Estimates, from a fitted model

# ML-estimated energy of formation [eV/at.]; ML-estimated bulk modulus [GPa]; ML-estimated average volume per atom [Å³/atom]; ML-estimated Debye temperature θ_D [K]
NiH2 0.01 144 5.85 590
Ca2Ge4Cl6O19 -0.89 29.2 15.62 300
CoCl3 -0.87 23.1 21.5 230
V2Nb -0.09 185 15.34 320
La2Te5 -1.31 48.3 31.7 200
Al2Fe2O12Zr3 -3.09 181 11.13 630
Dy5Sb3 -1.11 69 27.2 220
NaCuSe2 -0.59 30.2 22.0 200
R-3c Cs4HgCl6 -1.89 12.9 36.1 110
Ti3Bi2Te2Mo3S13 -0.89 48.6 21.1 250
NaReTe4 -0.25 25.3 30.0 140
Sn0.8Co0.2S2 -0.48 39.0 22.0 270
PrZn11 -0.24 84 16.16 360
I4/mmm NbPd2.4Rh0.6 -0.40 218 14.88 360
Cs6Sm4Te9 -1.54 19.9 43.6 140
Li3WCl9 -1.45 17.1 22.3 200